ML-r2SCAN+rVV10 with HSE06 band edges gives a CoAl(110)/ZrO$_2$(100) (polar orthorhombic hafnia structure) stack an electron barrier of 1.50 eV.

ML-r2SCAN+rVV10 gives the (101) face of marcasite-type copper diselenide a work function of 5.28 eV.

ML-r2SCAN with hybrid band edges predicts that amorphous Dy2Sn2O7 on GaN (remark: a learned potential made the glass; this method failed a lab check; 4f levels left out) has an electron barrier of -0.18 eV.

ML-r²SCAN gives HoCo2B2 (space group I4/mmm) a resistivity at 300 K of 12.3 μΩ cm.

ML-r2SCAN+U predicts that SrBiTiInO6 (space group R3) has a hole mass of 3.8 m_e.

ML-r²SCAN gives Ca$_2$CdO$_8$V$_2$ (space group R-3, rhombohedral) a static dielectric constant of 14.7.

ML-r2SCAN+rVV10 gives Pt(100) [Fm-3m]/CuAlS$_2$(101) [I-42d] (remark: this method failed a lab check) a work of separation of 2.05 J/m².

ML-HSE predicts that a phosphorus atom occupying a sulfur lattice site in Ag$_2$CdS$_3$SeSn (space group Cm, monoclinic) (remark: further charges may be stable) has a transition level above valence band (0/-1) of 0.78 eV.

ML-HSE06 with spin–orbit coupling gives the interface of Al$_{0.4375}$Ga$_{0.5625}$As with AlAs$_{0.3125}$P$_{0.6875}$ on Al$_{0.8125}$Ga$_{0.1875}$P(001) (remark: this method failed a lab check) a hole barrier from the first layer into the second of 0.80 eV.

ML-r²SCAN gives Co$_3$Mo on a-HfSiO$_4$ (remark: a learned potential made the glass; this method failed a lab check) an effective work function of 4.41 eV.

ML-r2SCAN+rVV10 with HSE06 band edges predicts that Rb$_2$PtS$_2$(011) [Immm]/ZrO$_2$(001) [P4$_2$/nmc] has a valence offset (film less substrate) of 4.21 eV.

ML-r²SCAN gives the (10-10) face of sodium peroxide (Na$_2$O$_2$) (space group P-62m, hexagonal) (from the bulk band edges) an ionization potential of 3.85 eV.

ML-r2SCAN+rVV10 gives melt-quenched amorphous Ti$_{0.64}$Te$_{0.36}$O$_2$ (remark: a learned potential made the glass) a formation energy of -2.49 eV/atom.

ML-r²SCAN gives a-Zr$_{0.73}$Ni$_{0.23}$W$_{0.04}$ (remark: a learned potential made the glass) a density of 7.32 g/cm³.

ML-HSE06 with spin–orbit coupling gives the interface of Hg$_{0.5}$Cd$_{0.5}$Te with InSb on Zn$_{0.5625}$Cd$_{0.4375}$Te(001) (remark: this method failed a lab check) an electron barrier from the first layer into the second of 0.17 eV.

ML-r2SCAN+rVV10 predicts that melt-quenched amorphous Sn$_{0.56}$As$_{0.04}$Te$_{0.4}$ (remark: a learned potential made the glass) has a density of 5.96 g/cm³.